CaSrMgAsN (Cmc21); ML-r²SCAN+rVV10 shifted to the HSE06 gap; birefringence at 589 nm: 0.121
TiCr2Ni2Pd6 (R3m); ML-r²SCAN; interband ε2 (1.5 eV): 35.1
Ba6NiSn6Ge2 (Pm); ML-r²SCAN; interband ε2 (2 eV): 14.3
Cr4ScAl (Fmmm); ML-r²SCAN; interband ε2 (3 eV): 18.0
Im-3m Li(111)/Pm-3m YbIn(111) interface, lattice match 3; ML-r²SCAN+rVV10; contact potential: -0.94 eV
W8C2O (C2/m); ML-r²SCAN; elastic constant (C12): 218 GPa
Ca3MgO4 (P4/nmm); ML-r²SCAN+rVV10; volume: 12.5 Å³ per atom
B6FeAl2 (P-62m); ML-r²SCAN+rVV10; magnetisation: 0.006 T